Within ML-r2SCAN+rVV10, the GaAs(110)/cubic Sn(100) interface, lattice match 2 is found to have a potential step due to the interface dipole of 0.2 eV.
the InPS₄(100)/InGaP₂(112) [zincblende (110)] interface was studied in ML-r2SCAN+rVV10, where its potential step due to the interface dipole equals 0.4 eV.
the AgBr(100)/Ho₂O₂Se(0001) interface was studied in ML-r2SCAN+rVV10, where its potential step due to the interface dipole equals 0.6 eV.
Within ML-r2SCAN+rVV10, the SiC(111)B [F4̄3m]/AlF₃(011̄2) interface is found to have a potential step due to the interface dipole of -1.0 eV.
Within ML-r2SCAN+rVV10, the BaF₂(111)/Bi₂O₃(101̄) interface is found to have a potential step due to the interface dipole of -0.1 eV.
the HfPdSn(110)/La₃TaO₇(001) interface was studied in ML-r2SCAN+rVV10, where its potential step due to the interface dipole equals 1.7 eV.
Fm-3m NaF(100) on I4/mmm BaO2(001) was studied in ML-r2SCAN+rVV10, where its potential step due to the interface dipole equals -0.4 eV.
the Pt₃Te₄(0001)/hexagonal AlAs(101̄0) interface was studied in ML-r2SCAN+rVV10, where its potential step due to the interface dipole equals -0.1 eV.